Machine-learning estimates:

When the lead metastannate/Ba0.5Sr0.5TiO3 heterojunction (substrate: SrTiO3(001)) is calculated with an ML model of a dielectric-dependent hybrid with spin–orbit coupling (remark: this method failed a lab check), the barrier height for holes going from the first layer to the second layer is 0.27 eV.
When BaHf0.5Ge0.5O3/Ba0.5Pb0.5Sn0.5Ti0.5O3 on CaZrO3(001) is calculated with an ML model of a dielectric-dependent hybrid with spin–orbit coupling (remark: this method failed a lab check), the barrier height for holes going from the first layer to the second layer is -0.72 eV.
When the Ca0.5Pb0.5HfO3/barium stannate heterojunction (substrate: SrZr0.25Sn0.75O3(001)) is calculated with an ML model of a dielectric-dependent hybrid with spin–orbit coupling (remark: this method failed a lab check), the barrier height for holes going from the first layer to the second layer is 1.60 eV.
When the β-Al1.25Ga0.75O3/β-Al0.75Ga1.25O3 heterojunction (substrate: β-Al0.25Ga1.75O3(001)) is calculated with an ML model of a dielectric-dependent hybrid with spin–orbit coupling (remark: this method failed a lab check), the barrier height for holes going from the first layer to the second layer is -0.13 eV.
When the calcium stannate/Ba0.5Sr0.5Hf0.75Sn0.25O3 heterojunction (substrate: SrTiO3(001)) is calculated with an ML model of a dielectric-dependent hybrid with spin–orbit coupling (remark: this method failed a lab check), the barrier height for holes going from the first layer to the second layer is -0.26 eV.
When the β-Ga2O3/β-ScGaO3 heterojunction (substrate: β-Al1.5Ga0.5O3(−201)) is calculated with an ML model of a dielectric-dependent hybrid with spin–orbit coupling (remark: this method failed a lab check), the barrier height for holes going from the first layer to the second layer is -0.02 eV.
We ran an ML model of a dielectric-dependent hybrid with spin–orbit coupling on the La0.5Y0.5Al0.25Ga0.75O3/sodium niobate heterojunction (substrate: PbSnO3(001)) (remark: this method failed a lab check) and found that its barrier height for holes going from the first layer to the second layer is -0.28 eV.
When the SrZr0.75Sn0.25O3/potassium niobate heterojunction (substrate: YInO3(001)) is calculated with an ML model of a dielectric-dependent hybrid with spin–orbit coupling (remark: this method failed a lab check), the barrier height for holes going from the first layer to the second layer is -0.63 eV.
When the SrZr0.75Hf0.25O3/Ba0.5Pb0.5SnO3 heterojunction (substrate: Ba0.5Pb0.5Zr0.5Sn0.5O3(001)) is calculated with an ML model of a dielectric-dependent hybrid with spin–orbit coupling (remark: this method failed a lab check), the barrier height for holes going from the first layer to the second layer is -0.37 eV.
When the calcium stannate/sodium antimonate heterojunction (substrate: NaNb0.75Sb0.25O3(001)) is calculated with an ML model of a dielectric-dependent hybrid with spin–orbit coupling (remark: this method failed a lab check), the barrier height for holes going from the first layer to the second layer is 0.18 eV.
We ran an ML model of a dielectric-dependent hybrid with spin–orbit coupling on β-Ga2O3/β-Al1.5Ga0.5O3 on β-Ga2O3(001) (remark: this method failed a lab check) and found that its barrier height for holes going from the first layer to the second layer is 0.28 eV.
When the La0.5Bi0.5Al0.75Sc0.25O3/calcium titanate heterojunction (substrate: PbSnO3(001)) is calculated with an ML model of a dielectric-dependent hybrid with spin–orbit coupling (remark: this method failed a lab check), the barrier height for holes going from the first layer to the second layer is 0.05 eV.